Surrogate-model predictions

## P63/mmc Ti(0001) on I41/amd WB(112)
estimated r2SCAN+rVV10 results
separation work: 5.15 J m⁻²

## hexagonal CaIn₂P₂(0001) deposited on fergusonite PrNbO₄(22-1)
estimated r2SCAN+rVV10 results
separation work: 1.07 J m⁻²

## hexagonal Pd₂Si(0001) deposited on tetragonal TiH₂(101)
estimated r2SCAN+rVV10 results
separation work: 2.16 J m⁻²

## Pt(111) on PtSi(210) (MnP structure)
estimated r2SCAN+rVV10 results
remark: this method has passed no lab check, and failed one on pairs that react
ideal work of separation (W_sep): 3.48 J m⁻²

## Pm-3m CsAu(100) on R3m GeTe(11-20)
estimated r2SCAN+rVV10 results
separation work: 0.8 J m⁻²

## hexagonal Tc(10-10) deposited on bcc Ta(100)
estimated r2SCAN+rVV10 results
separation work: 5.27 J m⁻²

## β-Lu₂Si₂O₇(110) deposited on orthorhombic LiC(101)
estimated r2SCAN+rVV10 results
separation work: 0.83 J m⁻²

## P4/mmm CoPt(001) on Pnma BaCO3(101)
estimated r2SCAN+rVV10 results
remark: this method failed a lab check: work of separation
separation work: 0.78 J m⁻²

## bcc Mo(110) deposited on hexagonal PtSn(10-10)
estimated r2SCAN+rVV10 results
separation work: 2.98 J m⁻²

## Cmcm ZrGe2(010) on P3121 BeF2(10-10)
estimated r2SCAN+rVV10 results
remark: this method failed a lab check: work of separation
separation work: 0.68 J m⁻²

## I4/mmm HfH2(101) on F-43m BeTe(100)
estimated r2SCAN+rVV10 results
remark: this method failed a lab check: work of separation
separation work: 1.26 J m⁻²

## Cu(111) on Sc2Si2O7(110) (thortveitite structure)
estimated r2SCAN+rVV10 results
remark: this method failed a lab check: a work of adhesion's change between two substrates
ideal work of separation (W_sep): 0.75 J m⁻²